Estimates for ideal, clean interfaces

ML-predicted r2SCAN+rVV10 gives D03 LaMg₃(100) grown on orthorhombic CaTiO₃(100) (remark: this method failed a lab check: work of separation) a work of separation (WoS) of 1.6 J m-2.
ML-predicted r2SCAN+rVV10 predicts that monoclinic Pd₇Se₂(001) grown on tetragonal AlInP₂(100) [zincblende (110)] (remark: this method failed a lab check: work of separation) has a work of separation (WoS) of 2.1 J m-2.
ML-predicted r2SCAN+rVV10 predicts that hcp Os(0001) grown on tetragonal AcOBr(001) (remark: this method failed a lab check: work of separation) has a work of separation (WoS) of 0.4 J m-2.
ML-predicted r2SCAN+rVV10 gives tetragonal Sr₂ZnN₂(001) grown on tetragonal Cu₂ZnSnSe₄(100) a work of separation (WoS) of 1.1 J m-2.
ML-predicted r2SCAN+rVV10 predicts that Fm-3m Pd(100) on Pna21 ZnGeN2(100) (remark: this method failed a lab check: work of separation) has a work of separation (WoS) of 2.6 J m-2.
ML-predicted r2SCAN+rVV10 predicts that tetragonal ThOTe(001) grown on tetragonal Cu₂CdGeSe₄(001) has a work of separation (WoS) of 0.5 J m-2.
ML-predicted r2SCAN+rVV10 predicts that Al(001) on LiYF4(112) (scheelite structure) (remark: this method failed a lab check: a work of adhesion's change between two substrates) has an interfacial cleavage energy of 0.3 J m-2.
ML-predicted r2SCAN+rVV10 gives cubic GeTe(110) grown on cubic CdSe(110) a work of separation (WoS) of 0.6 J m-2.